Estimates only: a machine-learned model predicted what each named method would give, and no value below is a calculation or measurement. Some random noise has been added.

The ML-estimated r2SCAN value of the interfacial work of separation for the Pt3Sn(111)/InTaO4(010) (wolframite structure) stack with H at a coverage of 0.80 ML between the layers (remark: not checked against measurements) is 0.73 J/m2.
For the nearest-neighbour pair of substitutional Pd on the Si site and one O atom in an interstitial position in Si (Fd-3m), the ML-estimated HSE06 binding energy (energy released when two neutral defects form a neutral pair) is 0.48 eV.
Estimated total cluster binding energy for a cluster of two P and two Ga substituted next to a vacancy in Ge (Fd-3m) (remark: all defects neutral) (ML-estimated HSE06): about 4.12 eV.
Note on the Pd_i defect placed at the Zn-on-Si(111) interface (remark: an idealized interface): bulk-to-interface transfer energy (dopant energy at the best interface site minus that in the semiconductor) with ML-estimated r2SCAN is about -2.0 eV.
The ML-estimated r2SCAN functional places the dopant segregation energy for the Cr (bcc)/SiGe(001) interface with Cr at an interstitial site (remark: an idealized interface) at -1.7 eV.
In this work, the impurity-modified work of separation for the Ti(0001)/Sr-ended SrHfO3(010) (orthorhombic perovskite structure) interface after the addition of an amount of Cl equivalent to 0.32 ML (remark: this method failed a lab check: a work of adhesion's change between two substrates) at the ML-estimated r2SCAN+rVV10 level is 1.0 J/m².
The ML-estimated HSE06 result for the pairing energy (isolated neutral defects minus neutral pair, positive if bound) of a defect pair in GaSb with an interstitial Cr atom next to the Co interstitial is 2.1 eV.
